Estimates, from a fitted model

The material of interest, Br3N, has an ML-estimated enthalpy of formation of 0.34 eV/atom.
The ML-estimated ionisation energy of KBi3Te5 is 4.97 electron-volts.
K₀.₀₅Na₀.₉₅RhO₂ [R-3m] features an ML-estimated bandgap of 1.8 electron-volts.
Moreover, Fe₀.₄₄Sc₀.₅₆Ga₅O₁₀H₂ has an ML-estimated fundamental gap of 3.5 electron volts.
AsGaS4 possesses an ML-estimated optical refractive index of 2.31.
yeah KSn2Br5 has an ML-estimated band-gap energy of 3.1 eV
The ML-estimated Young's modulus of B₁₂Cr lies near 498 GPa.
Cu₂O₄Si has an ML-estimated bulk modulus of 120 GPa at room temperature.
# ML-estimated rigidity modulus of BaF₅In: 24.5 GPa
RT ML-estimated Young modulus of F-43m Si₀.₈₈Ge₀.₁₂C: 457 GPa
Parameter used for ZnIn₂Te₂.₆₇Se₁.₃₃ — ML-estimated band gap: 1.5 electron volts
As for Bi₁.₇₆₆₄Sb₀.₁₅₃₆Ce₂O₆.₈₈, its ML-estimated melting point is 1817 K.